Estimated by a model fitted to DFT

Q: What does ML-r2SCAN+rVV10 give for TiSi2 (111) (Fddd) on a Zr5Al3C (10-10) substrate?
A: The interface separation energy is 2.9 J m-2.

Q: What does ML-r2SCAN+rVV10 give for Cmcm ScSi(001) on Fm-3m Co2MnGa(100)?
A: The interface separation energy is 3.7 J m-2.

Task: estimate the ML-r2SCAN+rVV10 result for VTc (110) on a SrHfO3 (001) substrate (remark: this method failed a lab check: work of separation).
Answer: interface separation energy 2.17 J m-2

Q: What does ML-r2SCAN+rVV10 give for NbIr (100) on an In (101) substrate?
A: The interface separation energy is 3.43 J m-2.